Estimates, from a fitted model

Each compound, then its ML-estimated heat of formation [eV/atom]
KI₃Cl₂, -0.8
Ta₇Ti₃, -0.02
ReSnPt₂, -0.28
Ba₃N₂, -0.67
Cd₀.₉₃C₀.₀₇, 0.12
YAlCd, -0.47
HfIr, -1.0
MnGeTe₃, -0.30
HoBrO, -3.3
LuDySb₂, -1.2
SrSiF6, -3.8
Pr₂GdTa₂FeO₁₁, -3.3
Sm₃NbO₇, -3.6
Rb₂(N₃)I, -0.58
MoH₂O₃, -1.5
TbCr(BO3)2, -3.0